Calculated results with some random noise added

At the approximate r2SCAN level, Cl(Te) diffusing via V(Te) [+1] in zinc-blende CdTe (remark: The lowest form's or the saddle's largest moves, in the smaller cell and then in HSE06, add up to over 0.8 Å, so HSE06's value is less sure) shows a migration barrier (in all three dimensions) of 1.08 eV.

At the approximate r2SCAN level, Hf interstitial in charge state +4 in SiO2 (α-quartz) (remark: r2SCAN's barrier changed by +0.37 eV from the smaller supercell to the larger, so it may not be converged in the cell's size) shows a rate-limiting migration barrier (along [0 0 1]) of 1.04 eV.

According to approximate r2SCAN, P interstitial in charge state +5 in Al2O3 [R-3c] (corundum) (remark: r2SCAN's barrier changed by +0.91 eV from the smaller supercell to the larger, so it may not be converged in the cell's size) has a migration barrier (in all three dimensions) of 3.58 eV.

According to approximate HSE06, mobile interstitial Ta with charge +5 in HfZrO4 [Pc] (ordered ferroelectric) (remark: The r2SCAN search in the smaller supercell gave a path whose top lies 0.3 eV above this path's highest saddle in that same cell; r2SCAN's barrier changed by -0.65 eV from the smaller supercell to the larger, so it may not be converged in the cell's size) has a diffusion barrier (along [1 0 -1]) of 2.78 eV.